A fitted model's guesses for known or invented materials (not simulated directly):

According to ML-r²SCAN+rVV10, titanium(0001) deposited on beryllium oxide (10−10) (remark: this method failed a lab check) has a work of separation (WoS) of 1.44 J/m^2.
According to ML-r²SCAN+U, CoFeO4 (space group P21, no. 4) (remark: without LO-TO splitting) has an ω_max(Γ) of 723 1/cm.
According to ML-r²SCAN+rVV10 with HSE06 band edges, P42/mnm TaO2(100) on I4mm BaSrTi2O6(100) [perovskite (110)] (remark: this method failed a lab check) has a Schottky barrier to the conduction band of 0.07 eV.
According to ML-r²SCAN with HSE06 band edges, the Ru2Si/cadmium telluride (001) metal-semiconductor junction (remark: this method failed a lab check) has a Schottky barrier to the conduction band of 0.49 eV.
At the ML-r²SCAN+rVV10 level, non-crystalline Y0.54Ti0.46O1.053N0.451 (remark: a learned potential made the glass) shows an energy of formation ΔEf of -3.05 eV atom⁻¹.
According to ML-r²SCAN+rVV10 with HSE06 band edges, the point defect Ti_Sc in ScSbSe3 (space group P21/m, no. 11) (remark: further charges may be stable) has a (0/-1) defect level above the top of the valence band of 0.72 eV.
According to ML-r²SCAN+rVV10 with HSE06 band edges, a PtTe contact to 1L-PtS2 (remark: this method failed a lab check) has a Schottky barrier to the conduction band of 0.83 eV.
According to ML-r2SCAN, Pr7Ni2Si5 (space group Pnma) has a Drude plasma energy ħΩ_p of 1.31 eV.